These calculated values have been blurred a little, so none is exact

We ran approximate HSE on the (N_O–N_O) defect complex in monoclinic HfO2 and found that its transition level above valence band (+2/+1) is 2.85 eV.